Learned estimates of DFT results:

Compound; Symmetry; Functional; F adsorption energy (HSE06+D4) [eV]
(011) La2ZrO5 surface; Pnma; an ML model of the study of adsorption in HSE06+D4 (starting from r2SCAN's structures); 0.70